Approximate values from a learned model for materials that may not exist (not calculations).

tetragonal Ti5Se4(100) on tetragonal BiOF(001); ML-r²SCAN+rVV10 with HSE06 band edges (remark: this method failed a lab check); electron barrier 0.18 eV
cubic NbN(100) on trigonal Se(10-10); ML-r²SCAN+rVV10 with HSE06 band edges (remark: this method failed a lab check); electron barrier 1.06 eV
cubic VN(100) on hexagonal MgTe(11-20); ML-r²SCAN+rVV10 with HSE06 band edges (remark: this method failed a lab check); electron barrier 1.61 eV
cubic NiSi2(111) on hexagonal Na3As(0001); ML-r²SCAN+rVV10 with HSE06 band edges (remark: this method failed a lab check); electron barrier -0.08 eV
tetragonal Ba2Nb5O9(001) on tetragonal ZnSb2O6(100); ML-r²SCAN+rVV10 with HSE06 band edges (remark: this method failed a lab check); electron barrier -0.33 eV
tetragonal NbRu(101) on orthorhombic BaCu4S3(010); ML-r²SCAN+rVV10 with HSE06 band edges (remark: this method failed a lab check); electron barrier -0.05 eV
Fm-3m PtSn2(110) on P63/mmc MgMoN2(10-12), fit 2; ML-r²SCAN+rVV10 with HSE06 band edges (remark: this method failed a lab check); electron barrier 1.16 eV
cubic Pd(100) on tetragonal Zr3GeO8(001); ML-r²SCAN+rVV10 with HSE06 band edges (remark: this method failed a lab check); electron barrier 1.92 eV
cubic ThTe(110) on tetragonal CuGaS2(101); ML-r²SCAN+rVV10 with HSE06 band edges (remark: this method failed a lab check); electron barrier 0.80 eV
tetragonal MnIr(110) on hexagonal AlN(10-10); ML-r²SCAN+rVV10 with HSE06 band edges (remark: this method failed a lab check); electron barrier 3.19 eV
cubic NiSi2(111) on cubic C(111); ML-r²SCAN+rVV10 with HSE06 band edges (remark: this method failed a lab check); electron barrier 4.37 eV
cubic TmAu(100) on orthorhombic AlGaN2(010) [wurtzite (10-10)]; ML-r²SCAN+rVV10 with HSE06 band edges (remark: this method failed a lab check; 4f levels left out); electron barrier 1.79 eV
Pbam Ru5Si3(010) on R-3m Ca2PI(10-14); ML-r²SCAN+rVV10 with HSE06 band edges (remark: this method failed a lab check); electron barrier 0.84 eV
R-3m B13C2(0001) on P63/mmc WSe2(0001); ML-r²SCAN+rVV10 with HSE06 band edges (remark: this method failed a lab check); electron barrier 0.79 eV
cubic TbTe(100) on monoclinic Ta2O5(100); ML-r²SCAN+rVV10 with HSE06 band edges (remark: this method failed a lab check; 4f levels left out); electron barrier 0.20 eV
hexagonal Ti2AlN(10-10) on trigonal ZrS2(0001); ML-r²SCAN+rVV10 with HSE06 band edges (remark: this method failed a lab check); electron barrier 0.25 eV
hexagonal YB2(10-11) on cubic Y2O3(110); ML-r²SCAN+rVV10 with HSE06 band edges (remark: this method failed a lab check); electron barrier 1.25 eV
monoclinic NbSe3(001) on cubic BP(111)A, coincidence cell 3; ML-r²SCAN+rVV10 with HSE06 band edges (remark: this method failed a lab check); electron barrier 1.02 eV
cubic ZrMo2(100) on cubic InP(111)B; ML-r²SCAN+rVV10 with HSE06 band edges (remark: this method failed a lab check); electron barrier 0.50 eV
hexagonal Ti2InN(0001) on orthorhombic RuAs2(101), coincidence cell 2; ML-r²SCAN+rVV10 with HSE06 band edges (remark: this method failed a lab check); electron barrier 0.42 eV
cubic TbAs(100) on cubic BaZrO3(100); ML-r²SCAN+rVV10 with HSE06 band edges (remark: this method failed a lab check; 4f levels left out); electron barrier 0.98 eV
hexagonal BaAg5(11-21) on tetragonal MgSb2O6(001), coincidence cell 2; ML-r²SCAN+rVV10 with HSE06 band edges (remark: this method failed a lab check); electron barrier 0.44 eV
hexagonal TaS2(0001) on hexagonal K3Sb(0001); ML-r²SCAN+rVV10 with HSE06 band edges (remark: this method failed a lab check); electron barrier 0.56 eV
hexagonal Ti5Si3(10-11) on cubic SrTiO3(110); ML-r²SCAN+rVV10 with HSE06 band edges (remark: this method failed a lab check); electron barrier 0.09 eV